These calculated values have been blurred a little, so none is exact.

Within the approximate HSE06 approximation, the energy at the As site in bulk GaAs relative to the main interface site for Te in place of As at the interface of AlAs on GaAs(001) (1.56×10¹⁴ per cm²) takes the value about 0.0 eV.
In the case of the chlorine interstitial at the interface between In0.25Ga0.75As and the GaAs(001) substrate (incorporated dose: 1.56x10^14 at/cm2), the interstitial energy in the In0.25Ga0.75As interior with respect to the main interface site from approximate HSE06 is -0.05 eV.
In approximate r²SCAN, the energy at the P site in bulk In0.5Ga0.5P relative to the main interface site associated with S in place of As or P at the interface of In0.5Ga0.5P on GaAs(001) (1.56×10¹⁴ per cm²) is about -0.02 eV.
When Zn in place of Al or Ga at the interface of Al0.5Ga0.5As on GaAs(001) (1.56×10¹⁴ per cm²) is treated with approximate HSE06, the energy at the Ga site in bulk Al0.5Ga0.5As relative to the main interface site is 0.16 eV.
For a system consisting of substitutional B on Ge or Si sites at the Si0.5Ge0.5/Si(001) interface (incorporated dose: 1.69x10^14 at/cm2) (remark: the alloy is an ordered stand-in), the approximate HSE06 energy at the Si site in bulk Si0.5Ge0.5 relative to the main interface site is about -0.06 eV.
The approximate HSE06 functional places the relative energy when substituting for Ge in the bulk-like region of Ge (main interface site = 0) for Ga in place of Ge or Si at the interface of Ge on Si(110) (1.59×10¹⁴ per cm²) at 0.0 eV.
For the energy at the substitutional site in the second Ge atomic layer relative to the main interface site for the GaAs/Ge(110) heterojunction with Te replacing an interfacial Ge atom (incorporated dose: 1.46x10^14 at/cm2), the approximate r²SCAN value is about 0.19 eV.
We consider B in place of Al or Ga at the interface of AlN on GaN(0001) (2.85×10¹⁴ per cm²), for which the approximate r²SCAN energy to move the impurity from the main interface site to the Ga site in the fifth GaN atomic layer is about 0.0 eV.
The E(Ga site, 2nd In0.5Ga0.5As atomic layer) − E(main interface site) that approximate r²SCAN assigns to substitutional B on the Ga or In site at the In0.5Ga0.5As/InP(001) heterointerface (incorporated dose: 1.43x10^14 at/cm2) is about 0.10 eV.
For substitutional Fe on the Al or Ga site at the Al0.5Ga0.5As/GaAs(001) heterointerface (incorporated dose: 1.56x10^14 at/cm2), the E(Ga site, 2nd GaAs atomic layer) − E(main interface site) expected from approximate r²SCAN is 0.0 eV.
We report the approximate r²SCAN interstitial site energy at the interface, referenced to the main interface site for interstitial Br at the Si0.5Ge0.5/Si(110) interface (incorporated dose: 1.19x10^14 at/cm2) (remark: another sort of site lies lower; the alloy is an ordered stand-in) as -0.01 eV.
Note on interstitial Cu at the GaAs/Ge(110) interface (incorporated dose: 1.46x10^14 at/cm2) (remark: another sort of site lies lower): interstitial site energy at the interface, referenced to the main interface site with approximate HSE06 is about -0.05 eV.
The value we adopt for the approximate r²SCAN E(Si site, 2nd Si0.5Ge0.5 atomic layer) − E(main interface site) of Pb in place of Ge or Si at the interface of Si0.5Ge0.5 on Si(001) (1.69×10¹⁴ per cm²) (remark: the alloy is an ordered stand-in) is about 0.07 eV.
As for Na in an interfacial interstitial site of the Ge-on-Si(110) heterostructure (incorporated dose: 1.59x10^14 at/cm2), the relative energy of an interstitial in bulk silicon (main interface site as zero) with approximate HSE06 comes out at about 0.38 eV.
The approximate r²SCAN ΔE vs. main interface site (As site, Al0.25Ga0.75As atomic layer 1) for C substituting for As at the Al0.25Ga0.75As/GaAs(001) heterointerface (incorporated dose: 1.56x10^14 at/cm2) is about 0.00 eV.
Note on the copper interstitial at the interface between Al0.5Ga0.5As and the GaAs(001) substrate (incorporated dose: 1.56x10^14 at/cm2): interstitial energy in the GaAs interior with respect to the main interface site with approximate HSE06 is about 0.25 eV.
